Estimated by a model fitted to DFT

surrogate r2SCAN+rVV10 gives Al3Sc(111) on LiF(110) (rock salt structure) (remark: this method failed a lab check: a work of adhesion's change between two substrates) a W_sep of 0.62 J/m2. surrogate r2SCAN+rVV10 gives Pm-3m ScPd3(100) on F-43m CdS(110) (remark: this method failed a lab check: work of separation) a W_sep of 1.85 J/m2. surrogate r2SCAN+rVV10 gives the Pd (111) [Fm-3m]/PtSi (100) [Pnma] interface a W_sep of 3.85 J/m2. surrogate r2SCAN+rVV10 gives I41/amd Sn(100) on Fm-3m KF(100) (remark: this method failed a lab check: work of separation) a W_sep of 0.21 J/m2. surrogate r2SCAN+rVV10 predicts that the Th (111) [Fm-3m]/Ti (10-11) [P63/mmc] interface has a W_sep of 2.88 J/m2. surrogate r2SCAN+rVV10 gives Pm-3m K3OI(100) on Fd-3m Gd2Ti2O7(100) a W_sep of 1.47 J/m2. surrogate r2SCAN+rVV10 predicts that the Ba2Nb5O9 (001) [P4/mmm]/YCuO2 (11-22) [P63/mmc] interface (remark: this method failed a lab check: work of separation) has a W_sep of 1.86 J/m2. surrogate r2SCAN+rVV10 gives the Mo3Ge (110) [Pm-3n]/GaF3 (10-14) [R-3c] interface (remark: this method failed a lab check: work of separation) a W_sep of 1.66 J/m2. surrogate r2SCAN+rVV10 predicts that R32 Ni3S2(10-11) on Im-3m Ra(100) has a W_sep of 1.37 J/m2. surrogate r2SCAN+rVV10 predicts that the ThIr5 (11-21) [P6/mmm]/Au (111) [Fm-3m] interface has a W_sep of 2.97 J/m2. surrogate r2SCAN+rVV10 gives the HfSiS (001) [P4/nmm]/Ge (100) [Fd-3m] interface (remark: this method failed a lab check: work of separation) a W_sep of 0.76 J/m2. surrogate r2SCAN+rVV10 predicts that the Ta2C (01-11) [P-3m1]/RuO2 (110) [P42/mnm] interface has a W_sep of 3.65 J/m2.